Surrogate-model predictions

Task: estimate the ML-r2SCAN+rVV10 result for hexagonal Ti5Si3(10-10) on cubic C(100) (remark: this method failed a lab check: work of separation).
Answer: ideal work of separation (W_sep) 4.8 J/m^2

Task: estimate the ML-r2SCAN+rVV10 result for P-3m1 SrZn2P2(0001) on Pnma CaH2(001).
Answer: ideal work of separation (W_sep) 1 J/m^2

Task: estimate the ML-r2SCAN+rVV10 result for hexagonal CuS(0001) on CaFe2O4-type SrIn2O4(100) (remark: this method failed a lab check: work of separation).
Answer: ideal work of separation (W_sep) 1.2 J/m^2

Q: What does ML-r2SCAN+rVV10 give for monoclinic NbSb2(10-1) on WC-type ZrTe(10-10)?
A: The ideal work of separation (W_sep) is 0.7 J/m^2.

Task: estimate the ML-r2SCAN+rVV10 result for monoclinic ScNbO4(110) on tetragonal Ba3SiO5(112).
Answer: ideal work of separation (W_sep) 1.2 J/m^2

Q: What does ML-r2SCAN+rVV10 give for a RuAl(110)/NbN(001) (rock salt structure) stack (remark: this method has passed no lab check, and failed one on pairs that react)?
A: The separation work is 3.1 J/m^2.

Task: estimate the ML-r2SCAN+rVV10 result for tetragonal TiAl(110) on C49 ZrSi2(010).
Answer: ideal work of separation (W_sep) 3.7 J/m^2

Task: estimate the ML-r2SCAN+rVV10 result for Cmcm Pd3Te2(021) on Cmmm BiTi8O7(010).
Answer: ideal work of separation (W_sep) 1.8 J/m^2